Machine-learning estimates, not calculations

[ML-estimated r2SCAN meta-GGA] 3C-SiC (space group F-43m), diffusion of the Co_Si-V_Si complex, -1 charge state: migration barrier = 4.16 eV
[estimated r2SCAN meta-GGA] NiSi (space group Pnma), Mn migration by the vacancy mechanism, orthorhombic, on Si's site, paired with a vacancy of Si: migration barrier = 1.75 eV